# Learned estimates of DFT results for materials that may not exist (not simulated directly)

[ML-r²SCAN] Mg3WN3 (space group Cmcm), neutral N vacancy, N-rich: defect formation energy = 2.81 eV
[ML-r²SCAN] Ho(PoO3)Cl (space group Pnma), neutral O vacancy, O-rich: defect formation energy = 3.41 eV